Estimates, from a fitted model

# ML-estimated band gap [electron volts]
Sr<sub>3</sub>La<sub>2</sub>Co<sub>2</sub>S<sub>2</sub>O<sub>5</sub> is 1.43
Ho<sub>2</sub>CuO<sub>4</sub> is 1.68
TmBi<sub>2</sub>O<sub>4</sub>F is 2.77
C<sub>0.8</sub>B<sub>0.2</sub> is 2.82
Zn<sub>2</sub>GeS<sub>4</sub> (R-3) is 3.09
Mg0.1Be0.9S is 4.37
Y<sub>3</sub>Si<sub>5</sub>P<sub>4.5</sub>N<sub>4.5</sub>O is 1.94
Pr3Si2BrO8 is 5.61
Ba<sub>3</sub>Ta<sub>3</sub>O<sub>10</sub>F (Pca2<sub>1</sub>) is 4.00
Na<sub>0.1</sub>Ag<sub>0.9</sub>AlS<sub>2</sub> is 3.14
K<sub>2</sub>Hg<sub>3</sub>WCl<sub>9</sub> is 2.76
K<sub>0.75</sub>Rb<sub>0.25</sub>ZrAgSe<sub>3</sub> is 1.25
Na<sub>2</sub>BaSe<sub>2</sub> is 3.17
RbIn<sub>3</sub>Se<sub>5</sub> is 2.09
TiIO<sub>0.25</sub>S<sub>0.75</sub> (Pmmn) is 1.34
Ge<sub>0.04</sub>Pb<sub>0.96</sub>Se<sub>0.9</sub>S<sub>0.1</sub> is 0.26
SiInCuO<sub>4</sub> is 2.94
KCr(IO<sub>3</sub>)<sub>4</sub> is 2.63
La2Fe2ClO9 is 2.51
BaY<sub>4</sub>NiO<sub>8</sub> is 3.14
CsPtI<sub>3</sub>O<sub>9</sub> is 2.28
Na<sub>2</sub>CuOSe<sub>4</sub> is 1.44
La<sub>2</sub>Mo<sub>4</sub>S<sub>11</sub> is 1.00
Pb<sub>3</sub>Ta<sub>2</sub>S<sub>8</sub> is 1.29